Estimated by a model fitted to DFT

ML-r2SCAN+rVV10 gives the P4₂/mnm TaO₂ (100)/Fm3̄m Ni (111) interface a work per unit area to separate the interface into two free surfaces of 1.83 J/m2.
ML-r2SCAN+rVV10 predicts that Ta (110)/WC-terminated W₂C (110) (ζ-Fe2N structure) (remark: this method has passed no lab check, and failed one on pairs that react) has a reversible work per unit area to separate the interface into two free surfaces of 5.16 J/m2.
ML-r2SCAN+rVV10 predicts that Pm-3m ThRh3(100) on Im-3m V(100) has a work per unit area to separate the interface into two free surfaces of 7.14 J/m2.
ML-r2SCAN+rVV10 gives Pca21 HfO2(100) on Pnma TlAgTe(100) a work per unit area to separate the interface into two free surfaces of 0.43 J/m2.
ML-r2SCAN+rVV10 predicts that P213 CoSi(100) on P4/mmm CoPt(001) has a work per unit area to separate the interface into two free surfaces of 3.85 J/m2.
ML-r2SCAN+rVV10 gives the I4/mcm Hf₂Ge (112)/R3̄m Ge₄As₂Te₇ (0001) interface (remark: this method failed a lab check: work of separation) a work per unit area to separate the interface into two free surfaces of 2.12 J/m2.
ML-r2SCAN+rVV10 predicts that Pm-3m TmIn3(110) on Fm-3m ZrB12(110) has a work per unit area to separate the interface into two free surfaces of 2.59 J/m2.
ML-r2SCAN+rVV10 predicts that P63/mcm Hf5Al3N(10-10) on Cc Ga2Se3(010) (remark: this method failed a lab check: work of separation) has a work per unit area to separate the interface into two free surfaces of 1.75 J/m2.
ML-r2SCAN+rVV10 predicts that the Fm3̄m HoAs (100)/Fm3̄m Pt (111) interface has a work per unit area to separate the interface into two free surfaces of 2.89 J/m2.
ML-r2SCAN+rVV10 gives the Pm3̄m HoTl (111)/Fm3̄m CeO₂ (110) interface (remark: this method failed a lab check: work of separation) a work per unit area to separate the interface into two free surfaces of 2.26 J/m2.
ML-r2SCAN+rVV10 gives C2/m TiO(001) on I4/m Nb21S8(110) a work per unit area to separate the interface into two free surfaces of 3.05 J/m2.
ML-r2SCAN+rVV10 gives Ta (110)/TaN-terminated TaN (0001) (ε-TaN structure) (remark: this method has passed no lab check, and failed one on pairs that react) a reversible work per unit area to separate the interface into two free surfaces of 4.36 J/m2.
ML-r2SCAN+rVV10 predicts that the R3̄c Ti₂O₃ (0001)/R3̄m As (0001) interface has a work per unit area to separate the interface into two free surfaces of 1.28 J/m2.
ML-r2SCAN+rVV10 gives the P4̄m2 InGaAs₂ (100) [zincblende (110)]/I4̄2d CdSnP₂ (101) interface a work per unit area to separate the interface into two free surfaces of 0.96 J/m2.
ML-r2SCAN+rVV10 predicts that the Pm3̄m TiRu (100)/Pm3̄n V₃Ge (100) interface has a work per unit area to separate the interface into two free surfaces of 4.92 J/m2.
ML-r2SCAN+rVV10 gives Fe (110)/LiAlO₂ (100) (γ-LiAlO2 structure) (remark: this method failed a lab check: a work of adhesion's change between two substrates) a reversible work per unit area to separate the interface into two free surfaces of 0.94 J/m2.
ML-r2SCAN+rVV10 predicts that the R3m MoS₂ (0001)/I4̄2m Cu₂CdSiTe₄ (103) interface has a work per unit area to separate the interface into two free surfaces of 0.27 J/m2.
ML-r2SCAN+rVV10 predicts that I-42d SiO2(100) on Pca21 HfO2(110) has a work per unit area to separate the interface into two free surfaces of 2.74 J/m2.
ML-r2SCAN+rVV10 predicts that the Fm3̄m Pt (111)/F4̄3m CdS (110) interface (remark: this method failed a lab check: work of separation) has a work per unit area to separate the interface into two free surfaces of 1.66 J/m2.
ML-r2SCAN+rVV10 predicts that the Cmcm ZrSi (010)/Fm3̄m Cs₂PtCl₆ (100) interface (remark: this method failed a lab check: work of separation) has a work per unit area to separate the interface into two free surfaces of 0.25 J/m2.
ML-r2SCAN+rVV10 gives P6/mmm AlB2(10-11) on P-3m1 Ge2As2Te5(0001) (remark: this method failed a lab check: work of separation) a work per unit area to separate the interface into two free surfaces of 0.56 J/m2.
ML-r2SCAN+rVV10 predicts that P-6m2 TaN(11-20) on Fm-3m KH(110) (remark: this method failed a lab check: work of separation) has a work per unit area to separate the interface into two free surfaces of 1.36 J/m2.
ML-r2SCAN+rVV10 gives the Fm3̄m YP (100)/Fd3̄m Pd₁₃Te₃ (100) interface a work per unit area to separate the interface into two free surfaces of 2.21 J/m2.
ML-r2SCAN+rVV10 predicts that Pm-3m LaMg(110) on Pnma SrHfO3(001) (remark: this method failed a lab check: work of separation) has a work per unit area to separate the interface into two free surfaces of 1.95 J/m2.
ML-r2SCAN+rVV10 gives Co(0001) on NbSi2(11−21) (C40 structure) (remark: this method has passed no lab check, and failed one on pairs that react) a reversible work per unit area to separate the interface into two free surfaces of 4.14 J/m2.
ML-r2SCAN+rVV10 gives R-3m Ca2PI(0001) on P213 FeSi(100) a work per unit area to separate the interface into two free surfaces of 0.51 J/m2.
ML-r2SCAN+rVV10 gives the Cmcm HfGe₂ (010)/I4/mmm TiAl₃ (001) interface a work per unit area to separate the interface into two free surfaces of 4.05 J/m2.
ML-r2SCAN+rVV10 predicts that the I4/mmm In (110)/P3̄1c Ti₃O (0001) interface has a work per unit area to separate the interface into two free surfaces of 2.74 J/m2.
ML-r2SCAN+rVV10 gives the Cmcm TaB (010)/P4/nmm ZrSiSe (001) interface a work per unit area to separate the interface into two free surfaces of 2.34 J/m2.
ML-r2SCAN+rVV10 gives the P3₁21 BeF₂ (101̄0)/R3̄ ZnTiO₃ (0001) interface a work per unit area to separate the interface into two free surfaces of 1.05 J/m2.
ML-r2SCAN+rVV10 predicts that the Fm3̄m Co₂MnSn (111)/I4/mmm KrF₂ (101) interface (remark: this method failed a lab check: work of separation) has a work per unit area to separate the interface into two free surfaces of 3.95 J/m2.
ML-r2SCAN+rVV10 gives the Pm3̄m SrHg (100)/Fd3̄m MgAl₂O₄ (100) interface (remark: this method failed a lab check: work of separation) a work per unit area to separate the interface into two free surfaces of 2.37 J/m2.